Formula, Symmetry, Case, Functional, Remark, Result
Sb, R-3m, dilute Mn solute, ML-r²SCAN+rVV10, -, heat of solution ΔH_sol from the pure element 0.6 eV
amorphous Al₂₂.₇Si₁₇.₁O₄₃.₉N₁₆.₂, -, -, ML-r²SCAN+rVV10, a learned potential made the glass, mass density 2.9 g/cc
Ag₄SnPb₂S₈, P2/m, -, ML-r²SCAN+rVV10, -, estimated band gap 0.0 eV
AgSrMgF₆, C222₁, -, ML-r2SCAN meta-GGA, without LO-TO splitting, highest phonon wavenumber at q = 0 (without LO–TO splitting) 516 cm-1